Estimated by a model fitted to DFT

## Cu<sub>2</sub>GeTe<sub>3</sub>(101)/hexagonal BN(0001)
estimated r2SCAN+rVV10 results
remark: this method failed a lab check: work of separation
work of separation: 0.26 J/m²